Calculated results with some random noise added

Calculations on hydrogen in an interstitial position paired with selenium-site phosphorus (H_i–P_Se) in 2H-tungsten diselenide with approximate HSE06 yield a binding energy of the complex (energy cost of separating the pair) for Fermi level at the conduction band minimum of 1.36 eV.

Calculations on an oxygen–lanthanum divacancy (v_O–v_La) in A-type lanthana with approximate HSE06 (remark: the host may rearrange around v_La–v_O(+1)) yield a charge-state transition level (+1/-1) referenced to the VBM of 1.1 eV.

With approximate HSE06, we obtain for Ga on Zr's site next to Nb on Zr's site in monoclinic ZrO2 (P21/c) (remark: the host may rearrange around Ga_Zr–Nb_Zr(+2)) a charge-state transition level (+2/+1) under the CBM of 4.62 eV.

With approximate HSE06, we obtain for fluorine in an interstitial position paired with fluorine in an interstitial position (F_i–F_i) in wurtzite gallium nitride (remark: the host may rearrange around F_i–F_i(+2); a lower state of F_i–F_i(+2) may be missing; F_i can rearrange into a lower defect) a binding energy of the complex (energy cost of separating the pair) for (F_i-F_i)⁺² formed from F_i⁺¹ + F_i⁺¹ of 3.98 eV.

Calculations on aluminum-site silicon paired with arsenic-site carbon (Si_Al–C_As) in zinc-blende aluminum arsenide (F-43m) with approximate HSE06 yield a binding energy of the complex (energy cost of separating the pair) for (C_As-Si_Al)⁰ formed from C_As⁻¹ + Si_Al⁺¹ of 0.39 eV.

Calculations on fluorine in an interstitial position paired with silicon-site aluminum (F_i–Al_Si) in 4H-silicon carbide with approximate HSE06 yield a binding energy of the complex (energy cost of separating the pair) for (Al_Si-F_i)⁰ formed from Al_Si⁻¹ + F_i⁺¹ of 1.15 eV.

Calculations on substitutional magnesium paired with substitutional boron (Mg_C–B_C) in cubic diamond (carbon) with approximate HSE06 yield a binding energy of the complex (energy cost of separating the pair) for (B_C-Mg_C)⁺¹ formed from B_C⁻¹ + Mg_C⁺¹ + h⁺ of 3.03 eV.

Calculations on aluminum-site yttrium paired with oxygen-site carbon (Y_Al–C_O) in sapphire (aluminum oxide) with approximate HSE06 (remark: C_O–Y_Al(+6) may not be converged; the host may rearrange around C_O–Y_Al(+6); C_O(+6) may not be converged) yield a binding energy of the complex (energy cost of separating the pair) for (C_O-Y_Al)⁺⁶ formed from C_O⁺⁶ + Y_Al⁰ of 0.77 eV.

With approximate HSE06, we obtain for F on O's site next to a vacancy of Hf in monoclinic HfO2 (P21/c) (remark: the host may rearrange around F_O–v_Hf(+2); a lower state of F_O–v_Hf(+2) may be missing; v_Hf(+1) can rearrange into a lower defect; the host may rearrange around v_Hf(+1); a lower state of v_Hf(+1) may be missing) a binding energy of the complex (energy cost of separating the pair) for Fermi level at the host's own trapped hole's level of 0.49 eV.

Calculations on B on Be's site next to a vacancy of Be in wurtzite BeO (P63mc) with approximate HSE06 (remark: some electrons of B_Be–v_Be(-5) may be the host's own; B_Be–v_Be(-5) may not be converged; B_Be(-4) can rearrange into a lower defect; B_Be(-4) may not be converged) yield a binding energy of the complex (energy cost of separating the pair) for Fermi level at the conduction band minimum of -3 eV.

Calculations on silicon-site boron paired with silicon-site arsenic (B_Si–As_Si) in low quartz (silica) with approximate HSE06 yield a binding energy of the complex (energy cost of separating the pair) for Fermi level at the valence band maximum of -0.21 eV.

With approximate HSE06, we obtain for an indium vacancy defect paired with phosphorus-site nitrogen (v_In–N_P) in zinc-blende indium phosphide (remark: N_P–v_In(+3) can rearrange into a lower defect; the host may rearrange around N_P–v_In(+3); N_P–v_In can rearrange into a lower defect; v_In(0) can rearrange into a lower defect; the host may rearrange around v_In(0); v_In can rearrange into a lower defect) a binding energy of the complex (energy cost of separating the pair) for (N_P-v_In)⁺³ formed from N_P⁰ + v_In⁰ + 3 h⁺ of 1.88 eV.

Calculations on Al vacancy in wurtzite AlN (P63mc) with approximate HSE06 (remark: v_Al can rearrange into a lower defect) yield a charge-state transition level (-1/-2) referenced to the VBM of 2.96 eV.

Calculations on hydrogen in an interstitial position paired with germanium-site antimony (H_i–Sb_Ge) in rutile germania with approximate HSE06 (remark: at or just beyond a band edge in HSE06) yield a charge-state transition level (+2/0) referenced to the VBM of 3.57 eV.

Calculations on hafnium-site titanium paired with silicon-site phosphorus (Ti_Hf–P_Si) in zircon-type hafnium silicate with approximate HSE06 yield a binding energy of the complex (energy cost of separating the pair) for neutral pair from neutral constituents of 3.8 eV.

Calculations on hydrogen in an interstitial position paired with a tin vacancy defect (H_i–v_Sn) in rutile tin dioxide with approximate HSE06 (remark: v_Sn–H_i can rearrange into a lower defect) yield a charge-state transition level (-2/-3) referenced to the VBM of 1.96 eV.

With approximate HSE06, we obtain for P on Si's site next to Zn on Si's site in diamond cubic Si (Fd-3m) a binding energy of the complex (energy cost of separating the pair) for Fermi level at the valence band maximum of 0.94 eV.

Calculations on diffusion of titanium-site silicon via titanium vacancies in rutile titanium dioxide (q = -4) with approximate HSE06 yield a barrier to long-range migration in three dimensions of 1.87 eV.

With approximate HSE06, we obtain for hafnium-site tungsten paired with oxygen-site fluorine (W_Hf–F_O) in ordered Hf0.5Zr0.5O2 (Pc) (atomically ordered alloy) (remark: some electrons of F_O–W_Hf(-2) may be the host's own; some electrons of F_O–W_Hf(-5) may be the host's own; F_O–W_Hf(-5) may not be converged) a charge-state transition level (-2/-5) referenced to the VBM of 5.08 eV.

With approximate HSE06, we obtain for arsenic-site silicon paired with arsenic-site carbon (Si_As–C_As) in cubic boron arsenide a binding energy of the complex (energy cost of separating the pair) for (C_As-Si_As)⁻² formed from C_As⁻¹ + Si_As⁻¹ of -0.53 eV.

With approximate HSE06, we obtain for Mg on In's site next to a vacancy of In in bixbyite In2O3 (Ia-3) a binding energy of the complex (energy cost of separating the pair) for (Mg_In-v_In)⁻¹ formed from Mg_In⁻¹ + v_In⁰ of 0.36 eV.

Calculations on gallium-site tin paired with gallium-site magnesium (Sn_Ga–Mg_Ga) in zinc-blende gallium arsenide (F-43m) with approximate HSE06 yield a binding energy of the complex (energy cost of separating the pair) for (Mg_Ga-Sn_Ga)⁰ formed from Mg_Ga⁻¹ + Sn_Ga⁺¹ of 0.05 eV.

Calculations on migration of the cobalt interstitial in rhombohedral LAO (q = +1) with approximate r2SCAN (remark: At the highest saddle the closed shell isn't the lowest electronic state; If the spin changes on the way, to 2 unpaired electrons, the barrier in r2SCAN could be as low as 1.99 eV; If the spin changes on the way, to 2 unpaired electrons, the barrier in HSE06 could be as low as 1.74 eV) yield a ΔEm ([1 2 -1] direction) of 3.23 eV.

Calculations on a nitrogen vacancy defect paired with nitrogen-site oxygen (v_N–O_N) in beta-silicon nitride with approximate HSE06 (remark: O_N–v_N(+4) may not be converged; at or just beyond a band edge in HSE06) yield a charge-state transition level (+4/+2) referenced to the VBM of -0.3 eV.

Calculations on Hf on Ga's site next to Li on Ga's site in β-Ga2O3 (C2/m) with approximate HSE06 yield a binding energy of the complex (energy cost of separating the pair) for (Hf_Ga-Li_Ga)⁺² formed from Hf_Ga⁺¹ + Li_Ga⁺¹ of -0.25 eV.

With approximate HSE06, we obtain for migration of the antimony interstitial in bixbyite scandia (q = +5) (remark: r2SCAN's barrier changed by +0.54 eV from the smaller supercell to the larger, so it may not be converged in the cell's size) a barrier to long-range migration in three dimensions of 3.14 eV.

Calculations on an yttrium vacancy defect paired with yttrium-site aluminum (v_Y–Al_Y) in cubic yttria with approximate HSE06 (remark: the host may rearrange around Al_Y–v_Y(0); the host may rearrange around Al_Y–v_Y(-1)) yield a charge-state transition level (0/-1) referenced to the VBM of 1.83 eV.

Calculations on hydrogen in an interstitial position paired with a tungsten vacancy defect (H_i–v_W) in tungstenite (tungsten disulfide) (P6_3/mmc) with approximate HSE06 yield a binding energy of the complex (energy cost of separating the pair) for neutral pair from neutral constituents of 2.76 eV.

With approximate r2SCAN, we obtain for migration of the phosphorus interstitial in rhombohedral lithium tantalate (q = +5) (remark: In r2SCAN a form with the displaced host atom further from the guest, or the host further rearranged, lies up to 1.1 eV below the lowest compact form; The lowest form's or the saddle's largest moves, in the smaller cell and then in HSE06, add up to over 0.8 Å, so HSE06's value is less sure) a barrier to long-range migration in three dimensions of 2.34 eV.

With approximate HSE06, we obtain for fluorine in an interstitial position paired with zinc-site aluminum (F_i–Al_Zn) in InGaZnO4 (IGZO) (P2/m) (atomically ordered alloy) (remark: the host may rearrange around Al_Zn–F_i(+1)) a charge-state transition level (+1/0) referenced to the VBM of 0.02 eV.

With approximate r2SCAN, we obtain for migration of the beryllium interstitial in zinc-blende boron nitride (q = +2) a barrier to long-range migration in three dimensions of 2.26 eV.

Calculations on calcium-site yttrium paired with calcium-site lanthanum (Y_Ca–La_Ca) in CaF2 (calcium fluoride) (Fm-3m) with approximate HSE06 yield a binding energy of the complex (energy cost of separating the pair) for Fermi level at the host's own trapped hole's level of -0.6 eV.